{"compound": "amorphous 64SiO2–31BaO–5GeO2 (mol%)", "method": "ML-r2SCAN with HSE06's shift", "remark": "a learned potential made the glass; this method failed a lab check", "real part of the refractive index at 633 nm": 1.612}
{"compound": "amorphous 62.6Al2O3–37.4GeO2 (mol%)", "method": "ML-r2SCAN with HSE06's shift", "remark": "a learned potential made the glass; this method failed a lab check", "real part of the refractive index at 633 nm": 1.717}
{"compound": "amorphous Hf68Sc32 oxide", "method": "ML-r2SCAN with HSE06's shift", "remark": "a learned potential made the glass; this method failed a lab check", "real part of the refractive index at 633 nm": 2.095}
{"compound": "amorphous 58.2TiO2–26.2La2O3–15.6Nb2O5 (mol%)", "method": "ML-r2SCAN with HSE06's shift", "remark": "a learned potential made the glass; this method failed a lab check", "real part of the refractive index at 633 nm": 2.188}
{"compound": "amorphous 85.2P2O5–14.8SnO2 (mol%)", "method": "ML-r2SCAN with HSE06's shift", "remark": "a learned potential made the glass; this method failed a lab check", "real part of the refractive index at 633 nm": 1.584}
{"compound": "amorphous 78SnO2–15.9Nb2O5–6.1Ta2O5 (mol%)", "method": "ML-r2SCAN with HSE06's shift", "remark": "a learned potential made the glass; this method failed a lab check", "real part of the refractive index at 633 nm": 2.091}
{"compound": "amorphous 82HfO2–16TiO2–2MgO (mol%)", "method": "ML-r2SCAN with HSE06's shift", "remark": "a learned potential made the glass; this method failed a lab check", "real part of the refractive index at 633 nm": 2.136}
{"compound": "amorphous Hf68La19Sr13 oxide", "method": "ML-r2SCAN with HSE06's shift", "remark": "a learned potential made the glass; this method failed a lab check", "real part of the refractive index at 633 nm": 2.022}
{"compound": "amorphous 58.7Al2O3–41.3BaO (mol%)", "method": "ML-r2SCAN with HSE06's shift", "remark": "a learned potential made the glass; this method failed a lab check", "real part of the refractive index at 633 nm": 1.686}
{"compound": "amorphous Sn68Zr27Zn5 oxide", "method": "ML-r2SCAN with HSE06's shift", "remark": "a learned potential made the glass; this method failed a lab check", "real part of the refractive index at 633 nm": 2.080}
{"compound": "a-Hf0.68Y0.25Zn0.07O1.268N0.358", "method": "ML-r2SCAN with HSE06's shift", "remark": "a learned potential made the glass; this method failed a lab check", "real part of the refractive index at 633 nm": 2.216}
{"compound": "amorphous 27.1Ga2O3–49.6ZnO–14.3In2O3–9Bi2O3 (mol%)", "method": "ML-r2SCAN with HSE06's shift", "remark": "a learned potential made the glass; this method failed a lab check", "real part of the refractive index at 633 nm": 2.062}